Surrogate-model predictions

Within estimated r2SCAN+rVV10, LaPd3(100) [Pm-3m] on a Bi2Se3(0001) [R-3m] substrate (remark: this method failed a lab check: work of separation) is found to have an ideal work of separation of 1.55 J/m2. Within estimated r2SCAN+rVV10, TiGe2(111) [Fddd] on a VNi3(001) [I4/mmm] substrate is found to have an ideal work of separation of 3.71 J/m2. Within estimated r2SCAN+rVV10, Rh(100) [Fm-3m] on an IrO2(100) [P42/mnm] substrate is found to have an ideal work of separation of 3.35 J/m2. Im-3m Nb(110) on P4/nmm LaOF(101) was studied in estimated r2SCAN+rVV10 (remark: this method failed a lab check: work of separation), where its ideal work of separation equals 1.22 J/m2. Rh(111) [Fm-3m] on a NbGe2(0001) [P6222] substrate was studied in estimated r2SCAN+rVV10, where its ideal work of separation equals 4.54 J/m2. PdGa(100) [P213] on a HfSiS(001) [P4/nmm] substrate was studied in estimated r2SCAN+rVV10, where its ideal work of separation equals 0.96 J/m2. Within estimated r2SCAN+rVV10, P6222 NbSi2(0001) on P63/mmc WS2(0001) (remark: this method failed a lab check: work of separation) is found to have an ideal work of separation of 0.66 J/m2. Within estimated r2SCAN+rVV10, MgF2(100) [P42/mnm] on a Ho2O2Se(01-11) [P-3m1] substrate is found to have an ideal work of separation of 0.74 J/m2. Within estimated r2SCAN+rVV10, Fm-3m NdTe(100) on P42/mnm GeO2(100) (remark: this method failed a lab check: work of separation) is found to have an ideal work of separation of 1.56 J/m2. Within estimated r2SCAN+rVV10, Po(100) [Pm-3m] on a Zr9S2(001) [I41/amd] substrate is found to have an ideal work of separation of 3.18 J/m2. Within estimated r2SCAN+rVV10, Fe(110) [Im-3m] on a Sb2Te3(0001) [R-3m] substrate (remark: this method failed a lab check: work of separation) is found to have an ideal work of separation of 1.45 J/m2. Within estimated r2SCAN+rVV10, MoSi2(001) with a Ni(001) overlayer (remark: this method has passed no lab check, and failed one on pairs that react) is found to have an ideal work of separation of 4.94 J/m2. Pbcn Rh2O3(001) on C2/m SrBi2O4(100) was studied in estimated r2SCAN+rVV10, where its ideal work of separation equals 0.77 J/m2. NdMg2(111) [Fd-3m] on a HfO2(111) [Fm-3m] substrate was studied in estimated r2SCAN+rVV10 (remark: this method failed a lab check: work of separation), where its ideal work of separation equals 1.42 J/m2. I4/mmm MoSi2(001) on R-3c IrF3(10-14) was studied in estimated r2SCAN+rVV10 (remark: this method failed a lab check: work of separation), where its ideal work of separation equals 3.32 J/m2. Within estimated r2SCAN+rVV10, Ta(100) [Im-3m] on a Ta2B(101) [I4/mcm] substrate is found to have an ideal work of separation of 5.18 J/m2. Within estimated r2SCAN+rVV10, Cu(110) [Fm-3m] on a NbN(10-12) [P-6m2] substrate is found to have an ideal work of separation of 3.38 J/m2. Nb2C(011) [Pnma] on a MoP(10-11) [P-6m2] substrate was studied in estimated r2SCAN+rVV10, where its ideal work of separation equals 3.41 J/m2. Within estimated r2SCAN+rVV10, Ti(10-10) [P63/mmc] on a RuAl(110) [Pm-3m] substrate is found to have an ideal work of separation of 4.56 J/m2. Within estimated r2SCAN+rVV10, BaMoO3(110) [Pm-3m] on an InGaP2(112) [P-4m2] [zincblende (110)] substrate (remark: this method failed a lab check: work of separation) is found to have an ideal work of separation of 1.21 J/m2. C2/m Ni3Sn4(20-1) on R-3m RbHoS2(11-20) was studied in estimated r2SCAN+rVV10 (remark: this method failed a lab check: work of separation), where its ideal work of separation equals 0.93 J/m2. AgCl(100) [Fm-3m] on a BaZnO2(01-12) [P3121] substrate was studied in estimated r2SCAN+rVV10, where its ideal work of separation equals 0.87 J/m2. YNi2(110) [Fd-3m] on a SiO2(001) [P41212] substrate was studied in estimated r2SCAN+rVV10 (remark: this method failed a lab check: work of separation), where its ideal work of separation equals 2.63 J/m2. Within estimated r2SCAN+rVV10, SrPd2(111) [Fd-3m] on a GaAsO4(01-12) [P3121] substrate (remark: this method failed a lab check: work of separation) is found to have an ideal work of separation of 1.76 J/m2.